# Learned estimates of DFT results (not simulated directly)

Crystal & Symmetry & Case & Theory & Remark & Result \\
\hline
SrHf$_{0.5}$Ti$_{0.5}$O$_{3}$/Ba$_{0.5}$Sr$_{0.5}$Sn$_{0.5}$Ti$_{0.5}$O$_{3}$ heterojunction on KNbO$_{3}$(001) & - & - & an ML model of a dielectric-dependent hybrid + SOC & this method failed a lab check & hole barrier from the first layer into the second 0.08 eV \\
CsNa7Fe20 & Pm & - & ML-HSE06 & - & predicted band gap 0.00 eV \\
TlBiTe$_{2}$ & R$\bar{3}$m & - & ML-r²SCAN and r²SCAN+rVV10 & - & static dielectric constant 97 \\
glassy 50.8ZrO$_{2}$-29SiO$_{2}$-16.6HfO$_{2}$-3.6La$_{2}$O$_{3}$ (mol%) & - & - & ML-r²SCAN+rVV10 & a learned potential made the glass & Young's modulus 110 GPa \\
TiNb7V2Sn7B8 & P6/m & neutral Nb vacancy, Nb-rich & ML-r2SCAN & - & formation energy 3.62 eV \\
AcBiCd$_{2}$O$_{6}$ & R3 & (10$\bar{1}$1)-oriented surface & ML-r2SCAN & - & surface energy 0.94 J/m2 \\
Y$_{2}$PtSi$_{2}$ & C2/m & - & ML-HSE06 & - & predicted band gap 0.00 eV \\
glassy 57.1SrO-19Ta$_{2}$O$_{5}$-23.8SiO$_{2}$ (mol%) & - & - & an ML model of a learned potential & - & density 5.26 g/cm³ \\